Estimated by a model fitted to DFT

rock-salt MgO, single Li interstitial and one H atom in an interstitial position on neighbouring sites by ML-estimated HSE06 -> binding energy for E_F pinned at the valence band's top -0.22 eV
α-quartz SiO2, B on Si's site next to Nb on Si's site by surrogate HSE06 (remark: shallow levels aren't counted) -> transition level above valence band (+1/0) 0.81 eV
zinc-blende GaAs, Li_i defect with the Ge_Ga substitutional defect as its nearest neighbour by ML-estimated HSE06 (remark: shallow levels aren't counted) -> +2/0 charge-state transition energy above the VBM 1.21 eV
cubic Sc2O3 [Ia-3], Sr_Sc-Cu_i complex by estimated HSE06 (remark: shallow levels aren't counted) -> +2/+1 thermodynamic level (from VBM) 0.68 eV
GaSb-I, Si-on-Sb substitution and the Cu_i defect side by side by ML-predicted HSE06 -> stabilization energy of the pair in Si_Sb(-1) + Cu_i(+1) → Si_Sb–Cu_i(0) 0.39 eV
rhombohedral LaAlO3 [R-3c], interstitial H beside a Cd atom occupying a La site by estimated HSE06 (remark: shallow levels aren't counted) -> charge transition level (0/-2) below the conduction band minimum 0.76 eV
silicon, C at a Si site paired with Pd replacing a Si atom by ML-HSE06 -> binding energy when E_F lies at the conduction band's bottom 0.52 eV
CdTe [F-43m], Pt_int in charge state +1, zinc-blende by ML-estimated HSE06 -> energy barrier for diffusion (excluding formation) 0.46 eV